Estimates, from a fitted model

ML-estimated longitudinal acoustic velocity [km/s]:
Ca2In4Ag5: 3.51
P0.1Ta0.9: 4.48
CaSb3 (P-1): 3.38
BeRh$_{2}$S$_{4}$: 6.0
BeSb$_{2}$Sr$_{2}$: 3.92
H$_{4}$MgO$_{5}$Se (P2$_{1}$2$_{1}$2$_{1}$): 4.88
LuNi$_{0.9}$Co$_{0.1}$Sb: 4.46
I$_{7}$Li$_{3}$Pt: 2.19
Pb$_{0.92}$Mn$_{0.08}$F$_{2}$: 3.27
Zr$_{1.12}$Ir$_{0.98}$Cd$_{0.675}$Sb$_{0.225}$: 4.51
Zr$_{1.12}$Sb$_{0.63}$As$_{0.27}$Ir$_{0.98}$ (F-43m): 4.80
FeTaZr: 4.65
Zn$_{0.74}$Fe$_{0.18}$Cu$_{0.008}$Mg$_{0.072}$Al$_{1.99}$O$_{4}$: 8.8
Ce$_{2}$Os: 2.85
YCoSb: 4.78
Cr$_{2}$O$_{12}$Si$_{3}$Sr$_{3}$: 7.3
Bi$_{2}$Zn$_{3}$: 2.87
Li$_{0.85}$K$_{0.15}$F: 6.4
Ni2GeH2O5: 6.2
Br$_{8}$Ge$_{2}$I$_{3}$P: 2.06
EuBr$_{2}$ (europium dibromide): 2.92
C$_{3}$Ga$_{5}$O$_{15}$Y$_{3}$: 6.5
InSe$_{3}$Si: 3.27
AlOPSe$_{3}$: 3.30